ML estimates (not calculations).

Calculations on the (001) facet of ZnRu2Cr [P4/mmm] with ML-r2SCAN yield a HCOO adsorption energy using the regularized-restored SCAN (r²SCAN) functional of -2.1 eV.
With ML-r2SCAN, we obtain for Sc2ZnSe4 [P-31m] (at 300 K) a lattice thermal conductivity without isotope scattering of 2.6 W/mK.
With ML-r2SCAN, we obtain for the (021) facet of AgSGeN [C2/c] (from the bulk band edges) an ionization potential (IP) of 5.7 eV.
With ML-r2SCAN, we obtain for CoC2N4H2 [Pnnm] a hole effective mass mh* of 2.9 m_0.